Machine-learning estimates, not calculations

Crystal & Functional & Remark & Work of separation [J/m²] \\
\hline
CuAu(101) on GeO2(110) (rutile structure) & ML-predicted r2SCAN+rVV10 & this method failed a lab check: a work of adhesion's change between two substrates & 0.92 \\
film of As2Te3(001) (C2/m) on CaIn2P2(0001) (P63/mmc) & ML-predicted r2SCAN+rVV10 & - & 1 \\
film of Ti2O(10-10) (P-3m1) on PtCoO2(01-12) (R-3m) & ML-predicted r2SCAN+rVV10 & - & 4.68 \\
film of FeNi3(100) (Pm-3m) on RuSb2(010) (Pnnm) & ML-predicted r2SCAN+rVV10 & this method failed a lab check: work of separation & 2.48 \\
film of MoO2(001) (P42/mnm) on GeO2(10-11) (P3121) & ML-predicted r2SCAN+rVV10 & this method failed a lab check: work of separation & 2.29 \\
film of Mo2N(100) (I41/amd) on NiB(110) (Cmcm) & ML-predicted r2SCAN+rVV10 & - & 3.38 \\
Pm-3m LaCd(100) on I4/mmm TiAl3(112) & ML-predicted r2SCAN+rVV10 & - & 2.14 \\
R-3m PtCoO2(0001) on Pm-3m TmIn3(111) & ML-predicted r2SCAN+rVV10 & - & 4.63 \\
P63/mcm Hf5Ge3(10-10) on P4/mmm CoPt(100) & ML-predicted r2SCAN+rVV10 & - & 4.74 \\
film of ScAl3(110) (Pm-3m) on Zr(0001) (P63/mmc) & ML-predicted r2SCAN+rVV10 & - & 3.34 \\
film of ThRh3(100) (Pm-3m) on ScAl3(100) (Pm-3m) & ML-predicted r2SCAN+rVV10 & - & 6.63 \\
film of Pt2Ge(11-21) (P-62m) on BaAg2(011) (Imma) & ML-predicted r2SCAN+rVV10 & - & 1.93 \\